Machine-learning estimates, not calculations

4H-SiC, nearest-neighbor pair of palladium on the carbon site and boron in place of one silicon atom by estimated HSE06 -> binding energy with the Fermi level at the valence band's top 2.79 eV
HfO2 (space group Pca21), Ca_Hf-In_Hf pair by ML-estimated HSE06 -> energy released by the reaction Ca_Hf(0) + In_Hf(+1) → Ca_Hf–In_Hf(+1) 0.8 eV
c-Si, Ag_Si-Pt_Si complex by ML-HSE06 -> binding energy of the complex formed via Ag_Si(0) + Pt_Si(+1) → Ag_Si–Pt_Si(+1) 1.46 eV
α-Al2O3, Ni in place of one Al atom next to an extra, interstitial Be atom by surrogate HSE06 -> binding energy for E_F pinned at mid-gap 1.57 eV
monoclinic ZrO2 (space group P21/c), substitutional Mg on the Zr site with a single Ba atom replacing Zr as its nearest neighbour by ML-predicted HSE06 -> binding energy (Fermi level at mid-gap) -0.26 eV
HfSiO4 (space group I41/amd), Cl at a site normally held by O paired with F at a site normally held by O at nearest-neighbour distance by ML-estimated HSE06 -> defect-pair binding energy for Cl_O(-1) + F_O(-1) → Cl_O–F_O(-2) 0.28 eV
α-quartz SiO2, substitutional Mg on the Si sublattice next to a Zn_Si substitution by ML-predicted HSE06 -> complex binding energy with E_F at mid-gap -1.12 eV
zinc-blende ZnSe (space group F-43m), La_Zn-Li_Zn complex by ML-predicted HSE06 -> binding energy evaluated at the valence band's top 0.45 eV
2H-WS2 (space group P63/mmc), nearest-neighbor pair of an extra, interstitial Co atom and Re replacing a W atom by estimated HSE06 -> binding energy of the neutral pair 0.54 eV
bixbyite In2O3 (space group Ia-3), Sr_In-Li_i complex by surrogate HSE06 -> fixed-charge binding energy for Sr_In(0) + Li_i(+1) → Sr_In–Li_i(+1) 0.25 eV
zircon, ZrSiO4, Be at a Zr site next to Ge substituting for Si by estimated HSE06 -> equilibrium binding energy at the valence band's top 0.46 eV
B4 ZnO, Zr on the Zn sublattice paired with a single H interstitial at nearest-neighbour distance by estimated HSE06 -> complex binding energy, Zr_Zn(+2) + H_i(+1) + 2 e⁻ → Zr_Zn–H_i(+1) -0.37 eV
rutile GeO2, N occupying one O site directly beside Li substituting for Ge by ML-predicted HSE06 -> binding energy when E_F lies at mid-gap 0.61 eV
wurtzite GaN (space group P63mc), complex of Y occupying one Ga site and one Si atom in place of a host Ga atom at nearest-neighbour separation by ML-estimated HSE06 -> binding energy (positive if they attract) (Si_Ga(+1) + Y_Ga(0) → Si_Ga–Y_Ga(+1)) 0.14 eV
zinc-blende SiGe, nearest-neighbor pair of an extra, interstitial silicon atom and an oxygen interstitial, an ordered alloy by ML-estimated HSE06 -> binding energy of the complex formed via O_i(0) + Si_i(+2) → O_i–Si_i(+2) 0.96 eV
zinc-blende GaAs (space group F-43m), Y occupying one Ga site paired with substitutional F on the As site at nearest-neighbour distance by surrogate HSE06 -> binding energy evaluated at the valence band's top 0.91 eV